ML-r²SCAN, without spin-orbit coupling, over all directions gives In3Sb5O12 in I-43m an average electron effective mass of 1.10 m_0.